Machine-learning estimates.

When Pmn21 Ag3PS4(010) on Fd-3m Ge(100) is calculated with ML-r²SCAN+rVV10 with HSE06 band edges, the VBO (Ag3PS4 − Ge) is -1.23 eV. When neutral V_Si in Ho2MgSi (Amm2) (Si-rich regime) is calculated with ML-DFT-r2SCAN, the defect formation energy is 2.76 eV. When the (021) surface of Mg7Al5Ag6Rh6 (Amm2) is calculated with ML-RPBE, the RPBE ΔE_ads(*H) is -0.41 eV. We ran ML-DFT-r2SCAN on Pb3Cu on amorphous Al2O3 (remark: a learned potential made the glass) and found that its unrelaxed work of separation is 0.21 J/m².